{"compound": "tetragonal Ti3Ni5B2 (201)", "space_group": "#127", "method": "ML-RPBE", "DFT-RPBE adsorption energy E_ads of Cl [eV]": -1.95}
{"compound": "amorphous Ge47Mg28S13W12 oxide", "method": "ML-r²SCAN+rVV10", "remark": "a learned potential made the glass", "formation energy relative to the pure elements [eV atom⁻¹]": -2.14}